Machine-learning estimates, not calculations

{"formula": "rhombohedral SrNiF6(11-20) on top of trigonal MgO2H2(0001)", "xc": "surrogate r2SCAN+rVV10", "work of separation [J/m²]": 0.73}
{"formula": "Pm-3n Nb3Au(100) on Fm-3m LuN(100)", "xc": "surrogate r2SCAN+rVV10", "remark": "this method failed a lab check: work of separation", "work of separation [J/m²]": 2.21}
{"formula": "cubic LiI(110) on top of orthorhombic LaInO3(001)", "xc": "surrogate r2SCAN+rVV10", "work of separation [J/m²]": 1.22}
{"formula": "Pm-3m NiAl(110) on C2/m CoGe(110)", "xc": "surrogate r2SCAN+rVV10", "work of separation [J/m²]": 3.27}
{"formula": "cubic ZnGa2O4(100) on top of cubic C(100)", "xc": "surrogate r2SCAN+rVV10", "work of separation [J/m²]": 3.8}
{"formula": "hexagonal C(0001) on top of hexagonal ZnO(0001)B", "xc": "surrogate r2SCAN+rVV10", "remark": "this method failed a lab check: work of separation", "work of separation [J/m²]": 0.5}
{"formula": "cubic BaNbO3(100) on top of cubic Si(100)", "xc": "surrogate r2SCAN+rVV10", "remark": "this method failed a lab check: work of separation", "work of separation [J/m²]": 1.49}
{"formula": "tetragonal BaZrN2(001) on top of tetragonal NdOCl(001)", "xc": "surrogate r2SCAN+rVV10", "work of separation [J/m²]": 0.5}
{"formula": "I-4 Ti3Ge(110) on Fm-3m Al(111)", "xc": "surrogate r2SCAN+rVV10", "work of separation [J/m²]": 2.74}
{"formula": "cubic HfRu(110) on top of orthorhombic AuSn4(001)", "xc": "surrogate r2SCAN+rVV10", "work of separation [J/m²]": 2.52}
{"formula": "hexagonal CaP(10-10) on top of tetragonal Cu2CdSnTe4(101)", "xc": "surrogate r2SCAN+rVV10", "work of separation [J/m²]": 1.24}
{"formula": "tetragonal Cr5B3(112) on top of rhombohedral MoB2(10-14)", "xc": "surrogate r2SCAN+rVV10", "work of separation [J/m²]": 5.55}
{"formula": "P4/mmm CuAu(001) on Pnna BiTaO4(010)", "xc": "surrogate r2SCAN+rVV10", "remark": "this method failed a lab check: work of separation", "work of separation [J/m²]": 1.16}
{"formula": "I4/mmm Sm2O2Te(103) on R-3m CuGaO2(01-12)", "xc": "surrogate r2SCAN+rVV10", "work of separation [J/m²]": 1.02}
{"formula": "Na(110)/LiGaO2(010)", "xc": "surrogate r2SCAN+rVV10", "remark": "this method failed a lab check: a work of adhesion's change between two substrates", "work of separation [J/m²]": 0.93}
{"formula": "hexagonal LiPd(10-11) on top of rhombohedral Al4C3(0001)", "xc": "surrogate r2SCAN+rVV10", "remark": "this method failed a lab check: work of separation", "work of separation [J/m²]": 1.57}
{"formula": "P6/mmm YSi2(10-10) on P63/mmc Ti(10-11)", "xc": "surrogate r2SCAN+rVV10", "work of separation [J/m²]": 3.98}
{"formula": "cubic LuS(100) on top of cubic Co2FeSi(100)", "xc": "surrogate r2SCAN+rVV10", "work of separation [J/m²]": 3}
{"formula": "tetragonal ZnAl2Te4(100) on top of tetragonal Rb2HgO2(001)", "xc": "surrogate r2SCAN+rVV10", "work of separation [J/m²]": 0.2}
{"formula": "hexagonal TaB2(10-11) on top of hexagonal Y5Si3(10-10)", "xc": "surrogate r2SCAN+rVV10", "work of separation [J/m²]": 3.26}
{"formula": "rhombohedral TlBiS2(01-12) on top of rhombohedral RbTmS2(10-11)", "xc": "surrogate r2SCAN+rVV10", "work of separation [J/m²]": 0.69}
{"formula": "hexagonal YSi2(11-20) on top of rhombohedral BaSiF6(11-20)", "xc": "surrogate r2SCAN+rVV10", "remark": "this method failed a lab check: work of separation", "work of separation [J/m²]": 0.41}
{"formula": "cubic LaB6(111) on top of hexagonal Pm(0001)", "xc": "surrogate r2SCAN+rVV10", "work of separation [J/m²]": 2.39}
{"formula": "hexagonal MnAs(10-10) on top of tetragonal Pd4S(110)", "xc": "surrogate r2SCAN+rVV10", "work of separation [J/m²]": 2.54}
{"formula": "hexagonal Al5C3N(0001) on top of cubic ThO2(111)", "xc": "surrogate r2SCAN+rVV10", "work of separation [J/m²]": 0.77}
{"formula": "cubic Ag(111) on top of trigonal ZrS2(0001)", "xc": "surrogate r2SCAN+rVV10", "remark": "this method failed a lab check: work of separation", "work of separation [J/m²]": 0.76}
{"formula": "monoclinic Zn3Mo2O9(001) on top of rhombohedral NaYS2(0001)", "xc": "surrogate r2SCAN+rVV10", "work of separation [J/m²]": 0.59}
{"formula": "cubic Co2FeGa(100) on top of cubic Rh2P(111)", "xc": "surrogate r2SCAN+rVV10", "work of separation [J/m²]": 3.49}
{"formula": "I-4 Zr3Te(100) on P4/nmm Ba2OTe(001)", "xc": "surrogate r2SCAN+rVV10", "remark": "this method failed a lab check: work of separation", "work of separation [J/m²]": 0.88}
{"formula": "Pm-3m ThTe(110) on I41/amd TiO2(112)", "xc": "surrogate r2SCAN+rVV10", "remark": "this method failed a lab check: work of separation", "work of separation [J/m²]": 1.74}
{"formula": "cubic PrMg(111) on top of tetragonal W5Si3(110)", "xc": "surrogate r2SCAN+rVV10", "work of separation [J/m²]": 3.02}
{"formula": "Rh(001)/MgWO4(010)", "xc": "surrogate r2SCAN+rVV10", "remark": "this method failed a lab check: a work of adhesion's change between two substrates", "work of separation [J/m²]": 0.98}